Estimates, from a fitted model

Columns: ML-estimated band gap [eV]; ML-estimated point of fusion [kelvins]
AgPrO2, 3.3, 1944
Cu12Ge17B8O58, 3.5, 1446
Mn0.7Zn0.3SiN2, 3.7, 1869
Cs4Ag3Bi9S17, 1.0, 1058
K3ZrH2S0.9Se0.1O5F5, 5.8, 774
K2.4Na0.6LiMo2O8, 4.4, 1028
BBrO, 6.3, 446
V3Cr3Co2Te6O26, 2.0, 1127
BiCo0.4Fe0.6O3, 2.2, 1304
Ba2.9Ho0.1Sn0.67Bi2.33Se8, 0.79, 1269
BaCu2SiS4, 3.2, 1330
Sm2CdS4, 2.4, 1723
Zn2.73Al0.1746B0.0054N2, 1.8, 1578
NaSc(MoO3)2, 1.1, 1654
Sc4FeClO8, 2.4, 1881
In2Te3MoO12, 3.5, 1111
InS0.5Se0.5, 1.5, 1060
Rb2ZnCu3S4, 1.7, 1150
Ge0.85Sn0.15Te, 0.60, 820
BaAl4Se6.3S0.7, 3.4, 1429
RbBiS1.97O0.03, 1.2, 1061
MoSe1.56Te0.44, 1.4, 1468
Nd2PdO4, 1.2, 2023
Cs2KInCl6, 4.8, 994